Approximate values from a learned model for known or invented materials (not first-principles results):

[ML-r2SCAN] orthorhombic Mg2 Pt3 V3 [Pmmm, orthorhombic]: ħω_p = 2.68 eV
[ML-r2SCAN+U] orthorhombic Al2 O3 S3 W1 [Pbcn, orthorhombic]: valence-band hole effective mass = 1.22 m₀